Crystal & Symmetry & System & Functional & Remark & Result \\
\hline
tetragonal Sr$_{3}$BN$_{3}$ & P4/mmm, #123 & $\mathrm{N_{B}}$ & ML-r2SCAN with HSE06 band edges & further charges may be stable & transition level ε(0/-) measured from the VBM 1.23 eV \\
amorphous Nb46Pb46Ti8 oxide & - & - & ML-DFT-r2SCAN & a learned potential made the glass & ε$_{s}$ 24.5 \\
tetragonal Zr$_{2}$Ni$_{2}$Sn & P4/mbm, #127 & - & ML-PBEsol+SOC & - & electron-phonon resistivity at 300 K 41.9 uOhm cm \\
monoclinic ScNb$_{5}$C$_{5}$ & C2/m, #12 & $\mathrm{V_{Nb}}^{0}$, Nb-rich conditions & ML-DFT-r2SCAN & - & E$_{f}$ 4.81 eV \\
hexagonal CeMnPt$_{4}$ & P6$_{3}$/mcm, #193 & (0001) face & an ML model of the study of adsorption in HSE06+D4 (starting from r2SCAN's structures) & - & H adsorption energy (HSE06+D4) -0.87 eV \\
amorphous BYBaON (27.9 at.% B, 9 at.% Y, 6 at.% Ba, 48.5 at.% O and 8.6 at.% N) & - & - & ML-r2SCAN+rVV10 & a learned potential made the glass & tensile modulus 61 GPa \\
rhombohedral NaPO$_{3}$ & R$\bar{3}$c, #167 & (10$\bar{1}$1) face, from the bulk band edges & ML-DFT-HSE06 & - & VBM depth below vacuum 7.92 eV \\
hexagonal LiGeN & P6$_{3}$mc, #186 & (21$\bar{3}$0) face & ML-DFT-r2SCAN & - & VBM depth below vacuum 3.82 eV \\